Machine-learning estimates, not calculations

α-quartz SiO2, Cu on Si's site next to F on O's site; ML-predicted HSE06 (remark: shallow levels aren't counted); location of ε(-1/-2) above the valence band edge: 4.2 eV
o-HfO2 (space group Pca21), substitutional B on the Hf site as a nearest neighbour of one Fe atom in an interstitial position; surrogate HSE06 (remark: shallow levels aren't counted); ε(+2/+1) − E_V: 2.22 eV